Estimates for ideal, clean interfaces

- film of cubic Nb3Pt(110) on pyrochlore Lu2Sn2O7(110): surrogate r²SCAN+rVV10 (remark: this method failed a lab check: work of separation) W_sep 3.19 J m-2
- film of cubic RhSi(111) on cubic TiRu(111): surrogate r²SCAN+rVV10 W_sep 4.55 J m-2
- film of bcc Cs(100) on rutile IrO2(110): surrogate r²SCAN+rVV10 W_sep 1.86 J m-2
- film of orthorhombic YGe(010) on rhombohedral Al2O3(0001): surrogate r²SCAN+rVV10 (remark: this method failed a lab check: work of separation) W_sep 1.9 J m-2
- film of zircon-type CaCrO4(101) on orthorhombic SnS(100): surrogate r²SCAN+rVV10 W_sep 0.41 J m-2
- film of cubic HoTl(110) on rhombohedral Bi2Te3(0001): surrogate r²SCAN+rVV10 (remark: this method failed a lab check: work of separation) W_sep 1.12 J m-2
- film of WC-type MoP(10-10) on orthorhombic YF3(010): surrogate r²SCAN+rVV10 (remark: this method failed a lab check: work of separation) W_sep 0.31 J m-2
- film of β-W(110) on hexagonal CdSe(11-20): surrogate r²SCAN+rVV10 (remark: this method failed a lab check: work of separation) W_sep 2.19 J m-2
- film of tetragonal Ga2AsP(001) [zincblende (100)] on spinel MgIn2S4(100): surrogate r²SCAN+rVV10 W_sep 0.94 J m-2
- film of 4H SiC(0001)A on cubic SnF3(111): surrogate r²SCAN+rVV10 W_sep 2.58 J m-2
- film of tetragonal Ta2Ni(101) on fcc Cu(100): surrogate r²SCAN+rVV10 W_sep 4.2 J m-2
- film of D03 LaMg3(111) on rhombohedral MoS2(0001): surrogate r²SCAN+rVV10 (remark: this method failed a lab check: work of separation) W_sep 1.14 J m-2
- film of bcc Nb(110) on trigonal La2O2S(0001): surrogate r²SCAN+rVV10 (remark: this method failed a lab check: work of separation) W_sep 1.62 J m-2
- film of hexagonal ZrNi3(10-10) on trigonal Ti2O(0001): surrogate r²SCAN+rVV10 W_sep 5.24 J m-2
- film of cubic LaPt2(111) on trigonal TiSe2(0001): surrogate r²SCAN+rVV10 W_sep 1.7 J m-2
- film of fluorite-type NiSi2(110) on cubic YPd3(100): surrogate r²SCAN+rVV10 W_sep 3.29 J m-2
- film of tetragonal TaO2(100) on TiO2(101) [I41/amd]: surrogate r²SCAN+rVV10 (remark: this method failed a lab check: work of separation) W_sep 1.59 J m-2
- Mo-terminated SrMoO3(001) covered by NiAl(110): surrogate r²SCAN+rVV10 (remark: this method has passed no lab check, and failed one on pairs that react) W_sep 1.87 J m-2
- Fm-3m Li2Se(111) on P63/mmc K3Sb(10-10): surrogate r²SCAN+rVV10 W_sep 0.33 J m-2
- film of tetragonal WSi2(110) on antifluorite Rh2P(110): surrogate r²SCAN+rVV10 W_sep 3.91 J m-2
- I4/mcm Hf2Ge(211) on I-4 Ni3P(110): surrogate r²SCAN+rVV10 W_sep 3.35 J m-2
- film of fcc Pt(110) on tetragonal TaAs(103): surrogate r²SCAN+rVV10 W_sep 3.5 J m-2
- film of cubic Mo3Si(100) on cubic NiMnSb(111): surrogate r²SCAN+rVV10 W_sep 3.75 J m-2
- film of cubic V3Sb(110) on B2 YAg(100): surrogate r²SCAN+rVV10 W_sep 3.26 J m-2